## intermetallic Hf2CoCu [#123]
ML-r2SCAN results
total magnetic moment per atom: 0.012 μ_B/atom

## intermetallic Ru2CoSn [#44]
ML-r2SCAN results
largest magnetic moment from the spin density integrated over an atomic sphere: 1.97 μB